# ML estimates (not calculations)

When the junction between gallium phosphide and Al0.6875Ga0.3125As0.4375Sb0.5625 (substrate: In0.125Ga0.875P(001)) is calculated with ML-HSE06+SOC (remark: this method failed a lab check), the hole barrier from the first layer into the second is -1.04 eV.
We ran ML-HSE06+SOC on the junction between In0.5Ga0.5As and Si0.78125Ge0.125Sn0.09375 (substrate: Ge(110)) (remark: this method failed a lab check) and found that its hole barrier from the first layer into the second is 0.09 eV.
We ran ML-HSE06+SOC on the junction between In0.75Ga0.25As0.875Sb0.125 and aluminum arsenide (substrate: GaAs(110)) (remark: this method failed a lab check) and found that its hole barrier from the first layer into the second is 1.09 eV.
We ran ML-HSE06+SOC on the junction between gallium phosphide and In0.1875Ga0.8125As0.875P0.125 (substrate: GaAs0.375P0.625(001)) (remark: this method failed a lab check) and found that its hole barrier from the first layer into the second is -0.58 eV.